Machine-learning estimates, not calculations

We ran estimated r2SCAN on the Sb interstitial in charge state +3 in Sc2O3 (Ia-3) (bixbyite) and found that its kinetic barrier to long-range diffusion is 1.83 eV. We ran surrogate r2SCAN on B on interstitial sites in charge state -1 in rutile GeO2 and found that its hopping barrier for long-range diffusion is 1.54 eV. We ran ML-estimated r2SCAN on mobile interstitial O in the 0 charge state in C (Fd-3m) (diamond-cubic) and found that its migration barrier is 3.29 eV. We ran estimated r2SCAN on In atom at an interstitial site with charge +3 in LiTaO3 (R3c) (rhombohedral) and found that its migration barrier is 2.04 eV. When interstitially diffusing Cr with charge +2 in HfZrO4 (ordered ferroelectric) is calculated with ML-r2SCAN, the migration barrier is 2.33 eV. We ran ML-r2SCAN on La_int, q = +3 in AlAs (F-43m) (zinc-blende) and found that its rate-limiting migration barrier is 1.47 eV. When O-site Cl with an adjacent O vacancy carrying total charge +3 in Y3Al5O12 (Ia-3d) (garnet) is calculated with ML-estimated HSE06, the rate-limiting migration barrier is 1.81 eV. We ran ML-estimated HSE on interstitial vanadium diffusion in 4H-SiC (neutral charge state) and found that its migration barrier is 2.92 eV. When Be_i [+2] in zircon, ZrSiO4 is calculated with estimated r2SCAN, the migration barrier is 0.38 eV. When S(i) with charge +2 in GaP (F-43m) (zinc-blende) is calculated with ML-r2SCAN, the migration barrier is 1.12 eV. We ran ML-estimated HSE06 on P in interstitial configuration with charge +1 in hafnon, HfSiO4 and found that its migration enthalpy is 1.14 eV. We ran surrogate r2SCAN on diffusing Co interstitials carrying total charge +2 in TiO2 (anatase) and found that its kinetic barrier to long-range diffusion is 0.74 eV.